Every entry in this file is a machine-learned estimate of what the listed functional would return, not a calculated or measured result. Some random noise has been added.

Density functional theory with surrogate HSE06 puts the pair dissociation energy (energy needed to split the neutral pair into isolated neutral defects) for a defect pair in silicon with Ca on a host lattice site next to Y on the Si sublattice at 2.25 eV.
We consider Pt at an interstitial site in the first coordination shell of Fe occupying one Ge site in germanium (remark: all defects neutral), for which the surrogate HSE06 pair binding energy is 1.8 eV.
Based on surrogate HSE06, the total cluster binding energy for the dopant-decorated vacancy Sb2ZnV in Si (Fd-3m) (remark: all defects neutral) is estimated at 5.4 eV.
Our surrogate HSE06 estimate of the total cluster binding energy for a vacancy with two Al and one B on neighbouring lattice sites in silicon (remark: all defects neutral) is about 2.9 eV.
